Surrogate-model predictions

orthorhombic AuSn₄ (010) on top of tetragonal Ba₂ZnN₂ (001) by estimated r2SCAN+rVV10 (remark: this method failed a lab check: work of separation) -> work of separation 0.87 J/m²